A fitted model's guesses for real and hypothetical materials:

With ML-r2SCAN meta-GGA, we obtain for CaRh3Si2 (No. 191) a resistivity times mean free path along worst axis of 33.5 ×10⁻¹⁶ Ω m². Calculations on Ni12FeGa3 (No. 123) with ML-r2SCAN meta-GGA yield a resistivity times mean free path along worst axis of 20.6 ×10⁻¹⁶ Ω m². Calculations on LaY3Al8Ga2Pt6 (No. 1) with ML-r2SCAN meta-GGA yield a resistivity times mean free path along worst axis of 37.7 ×10⁻¹⁶ Ω m². Calculations on Sr4MgGa2 (No. 166) with ML-r2SCAN meta-GGA yield a resistivity times mean free path along worst axis of 41.1 ×10⁻¹⁶ Ω m². Calculations on NaAg3Bi2 (C2/m) with ML-r²SCAN+rVV10 yield a resistivity times mean free path along worst axis of 56 ×10⁻¹⁶ Ω m². With ML-r2SCAN meta-GGA, we obtain for ZrSbNb2 (No. 123) a resistivity times mean free path along worst axis of 13.6 ×10⁻¹⁶ Ω m². Calculations on HfAl9Cu3Ni8 (No. 107) with ML-r2SCAN meta-GGA yield a resistivity times mean free path along worst axis of 23.2 ×10⁻¹⁶ Ω m². With ML-r2SCAN meta-GGA, we obtain for Zr2Ni2Si (No. 15) a resistivity times mean free path along worst axis of 19.1 ×10⁻¹⁶ Ω m². Calculations on Mg2Au5Ga (No. 139) with ML-r2SCAN meta-GGA yield a resistivity times mean free path along worst axis of 11.8 ×10⁻¹⁶ Ω m². Calculations on Sr4Pr6Al3Ga12 (No. 12) with ML-r2SCAN meta-GGA yield a resistivity times mean free path along worst axis of 73 ×10⁻¹⁶ Ω m². With ML-r2SCAN meta-GGA, we obtain for Ca2La16Co3Ni (No. 69) a resistivity times mean free path along worst axis of 40.8 ×10⁻¹⁶ Ω m². With ML-r2SCAN meta-GGA, we obtain for V4ZnGa9 (No. 65) a resistivity times mean free path along worst axis of 45.1 ×10⁻¹⁶ Ω m².